Surrogate-model predictions

Q: What does estimated r2SCAN+rVV10 give for I-42d MgGeP2(001) deposited on R-3m NaLuS2(10-14)?
A: The work of separation W_sep is 0.71 J m⁻².